Estimated by a model fitted to DFT

formula & case & functional & migration barrier [eV] \\
\hline
3C-SiC & +2 state of Bi substituting Si and migrating via a Si vacancy & estimated HSE06 & 7.1 \\